Surrogate-model predictions

{"formula": "TiGa3 (001) covered by TiB2 (10-12)", "xc": "surrogate r2SCAN+rVV10", "work of separation (WoS) [J m⁻²]": 3.62}
{"formula": "I-4 Zr3Te(110) on P63/mmc Be(0001)", "xc": "surrogate r2SCAN+rVV10", "work of separation (WoS) [J m⁻²]": 3.5}
{"formula": "AuSn4 (010) covered by LaRu2 (111)", "xc": "surrogate r2SCAN+rVV10", "work of separation (WoS) [J m⁻²]": 2.44}
{"formula": "BaSrTi2O6 (110) [perovskite (100)] covered by Co2MnAl (110)", "xc": "surrogate r2SCAN+rVV10", "remark": "this method failed a lab check: work of separation", "work of separation (WoS) [J m⁻²]": 2.17}
{"formula": "R-3m KTbS2(10-14) on I-42d CdSnAs2(110)", "xc": "surrogate r2SCAN+rVV10", "work of separation (WoS) [J m⁻²]": 0.49}
{"formula": "Cu3Ge (100) covered by AuSn (10-10)", "xc": "surrogate r2SCAN+rVV10", "work of separation (WoS) [J m⁻²]": 1.57}
{"formula": "MoSe2 (0001) covered by GaSb (111)A", "xc": "surrogate r2SCAN+rVV10", "work of separation (WoS) [J m⁻²]": 0.27}
{"formula": "Tc (10-11) covered by FeNi3 (110)", "xc": "surrogate r2SCAN+rVV10", "work of separation (WoS) [J m⁻²]": 5.4}
{"formula": "MgSiN2 (010) covered by Ta2O5 (100)", "xc": "surrogate r2SCAN+rVV10", "work of separation (WoS) [J m⁻²]": 2.69}
{"formula": "ZnPtF6 (01-12) covered by TaSi2 (0001)", "xc": "surrogate r2SCAN+rVV10", "remark": "this method failed a lab check: work of separation", "work of separation (WoS) [J m⁻²]": 2}
{"formula": "RuIn3 (001) covered by PtAl (100)", "xc": "surrogate r2SCAN+rVV10", "remark": "this method failed a lab check: work of separation", "work of separation (WoS) [J m⁻²]": 2.21}
{"formula": "PtSb (10-10) covered by HfC (100)", "xc": "surrogate r2SCAN+rVV10", "work of separation (WoS) [J m⁻²]": 1.04}
{"formula": "SnWO4 (010) covered by Ag2SO4 (001)", "xc": "surrogate r2SCAN+rVV10", "work of separation (WoS) [J m⁻²]": 0.63}
{"formula": "Pm-3n V3Sb(110) on P2/c MgWO4(010)", "xc": "surrogate r2SCAN+rVV10", "remark": "this method failed a lab check: work of separation", "work of separation (WoS) [J m⁻²]": 1.97}
{"formula": "NaBiO3 (0001) covered by Ag2O (110)", "xc": "surrogate r2SCAN+rVV10", "work of separation (WoS) [J m⁻²]": 0.91}
{"formula": "As2Se3 (010) covered by FeP2 (101)", "xc": "surrogate r2SCAN+rVV10", "work of separation (WoS) [J m⁻²]": 0.65}